Rough figures, taken from calculations and perturbed at random

## In2O3 (Ia-3), Ge migration by the interstitial mechanism, bixbyite, charge +4
approximate r2SCAN results
remark: r2SCAN's barrier changed by -0.67 eV from the smaller supercell to the larger, so it may not be converged in the cell's size
diffusion barrier (in all three dimensions): 1.34 eV

## HfO2 (P21/c), migration of interstitial Br, monoclinic, charge -1
approximate r2SCAN results
remark: The r2SCAN search in 240 sites also met a path whose top is at only about 1.2 eV
diffusion barrier (within the (1 0 0) plane): 1.75 eV

## monoclinic ZrO2, Cl_O-V_O pair, q = +3
approximate r2SCAN results
migration barrier (within the (1 0 0) plane): 1.89 eV

## BeO (P63mc), interstitial B atoms in charge state +3, wurtzite
approximate r2SCAN results
remark: r2SCAN's barrier changed by +0.32 eV from the smaller supercell to the larger, so it may not be converged in the cell's size
activation energy for migration (in all three dimensions): 1.92 eV

## bulk 2H-MoS2, Ga atom at an interstitial site in the +1 charge state
approximate r2SCAN results
remark: r2SCAN's barrier changed by -0.12 eV from the smaller supercell to the larger, so it may not be converged in the cell's size
migration barrier (within the (0 0 1) plane): 1.26 eV

## La2O3 (P-3m1), Ge_La–V_La pair, q = -2, hexagonal
approximate HSE06 results
remark: The lowest form's or the saddle's largest moves, in the smaller cell and then in HSE06, add up to over 0.8 Å, so HSE06's value is less sure
rate-limiting migration barrier (within the (0 0 1) plane): 1.89 eV

## CaF2 (Fm-3m), mobile interstitial Au in the -1 charge state, fluorite-type
approximate r2SCAN results
remark: In r2SCAN a form with the displaced host atom further from the guest, or the host further rearranged, lies up to 0.6 eV below the lowest compact form; The lowest form's or the saddle's largest moves, in the smaller cell and then in HSE06, add up to over 0.8 Å, so HSE06's value is less sure
migration barrier (within the (1 1 1) plane): 0.13 eV